ML-r2SCAN+rVV10 predicts that hexagonal SrCuAs(10-10) covered by cubic KTaO3(100) has an interfacial dipole energy of -1.72 eV.
ML-r2SCAN+rVV10 predicts that zircon-type ZrSiO4(100) covered by orthorhombic SrBi2Ta2O9(110) has an interfacial dipole energy of -0.83 eV.
ML-r2SCAN+rVV10 gives trigonal BaMg2Bi2(10-11) covered by monoclinic Lu2WO6(101) an interfacial dipole energy of 0.09 eV.
ML-r2SCAN+rVV10 gives cubic C(111) covered by trigonal Ac2O3(0001) an interfacial dipole energy of -2.32 eV.
ML-r2SCAN+rVV10 predicts that cubic InAs(100) covered by hexagonal Dy(0001) has an interfacial dipole energy of -1.30 eV.
ML-r2SCAN+rVV10 predicts that MoBi2(010) [Pnnm] covered by cubic PdCu3(110) has an interfacial dipole energy of 0.16 eV.
ML-r2SCAN+rVV10 gives triclinic HfZrO4(110) [baddeleyite (110)] covered by rock-salt LiF(100) an interfacial dipole energy of -0.81 eV.
ML-r2SCAN+rVV10 predicts that pyrochlore Gd2Ti2O7(110) covered by perovskite YScO3(100) has an interfacial dipole energy of 0.27 eV.
ML-r2SCAN+rVV10 predicts that cubic InP(110) covered by MAX-phase V2GaC(0001) has an interfacial dipole energy of 0.53 eV.
ML-r2SCAN+rVV10 gives P-3m1 SnSe2(0001) on R-3m RbNdS2(0001) an interfacial dipole energy of 3.24 eV.
ML-r2SCAN+rVV10 gives N(111) [Fd-3m] covered by tetragonal Sr4P2O(001) an interfacial dipole energy of -1.17 eV.
ML-r2SCAN+rVV10 predicts that Fm-3m KCl(100) on P-3m1 Mg3Nb6O11(0001) has an interfacial dipole energy of -1.23 eV.
ML-r2SCAN+rVV10 predicts that tetragonal Ba4Sb2O(001) covered by tetragonal Cr5B3(112) has an interfacial dipole energy of 2.15 eV.
ML-r2SCAN+rVV10 predicts that rhombohedral LiRhO2(0001) covered by orthorhombic MoP2(021) has an interfacial dipole energy of 2.37 eV.
ML-r2SCAN+rVV10 predicts that orthorhombic ZrGeTe4(010) covered by tetragonal Cr5B3(112) has an interfacial dipole energy of 0.36 eV.
ML-r2SCAN+rVV10 predicts that F-43m GaP(110) on I-42d CuGaS2(101) has an interfacial dipole energy of -0.12 eV.
ML-r2SCAN+rVV10 gives SbVO4(010) [C2/c] covered by cubic Y2Ti2O7(100) an interfacial dipole energy of -0.96 eV.
ML-r2SCAN+rVV10 gives P4/nmm LaOCl(001) on Pnnm FeSe2(001), fit 2 an interfacial dipole energy of -0.24 eV.
ML-r2SCAN+rVV10 predicts that cubic GaSb(100) covered by monoclinic MoO2(10-1), lattice match 4 has an interfacial dipole energy of 0.52 eV.
ML-r2SCAN+rVV10 gives cubic CaS(100) covered by orthorhombic PbO(100) an interfacial dipole energy of -0.04 eV.
ML-r2SCAN+rVV10 predicts that orthorhombic Ca2Ge(100) covered by hexagonal NbN(10-11) has an interfacial dipole energy of 1.78 eV.
ML-r2SCAN+rVV10 predicts that hexagonal ZnO(11-20) covered by orthorhombic Sr2Si(010) has an interfacial dipole energy of -1.81 eV.
ML-r2SCAN+rVV10 gives cubic SiC2N4(100) covered by cubic TiN(100) an interfacial dipole energy of -3.35 eV.
ML-r2SCAN+rVV10 predicts that P41212 SiO2(100) on Imma Zn2SnO4(100) [spinel (110)] has an interfacial dipole energy of 1.77 eV.
ML-r2SCAN+rVV10 predicts that hexagonal CaP(10-10) covered by hexagonal V2AlC(0001) has an interfacial dipole energy of 2.25 eV.
ML-r2SCAN+rVV10 predicts that hexagonal MoS2(0001) covered by orthorhombic RbO(011) has an interfacial dipole energy of -2.84 eV.
ML-r2SCAN+rVV10 gives cubic Ag2O(100) covered by cubic SiC2N4(100) an interfacial dipole energy of 1.65 eV.
ML-r2SCAN+rVV10 predicts that cubic La2O3(110) covered by hexagonal K3As(0001) has an interfacial dipole energy of 0.01 eV.
ML-r2SCAN+rVV10 gives Fm-3m Cs2TeCl6(110) on Fd-3m Ge(110), fit 2 an interfacial dipole energy of -0.31 eV.
ML-r2SCAN+rVV10 predicts that cubic CoCr2O4(100) covered by cubic LiCl(100) has an interfacial dipole energy of -0.64 eV.
ML-r2SCAN+rVV10 predicts that rhombohedral Ga2O3(01-12) covered by SnSe(100) [Pnma] has an interfacial dipole energy of -0.28 eV.
ML-r2SCAN+rVV10 gives orthorhombic CsO(011) covered by bcc W(111) an interfacial dipole energy of 2.47 eV.